- Al3Fe3Ni25P9 in Pnma: ML-r²SCAN shear modulus G 75 GPa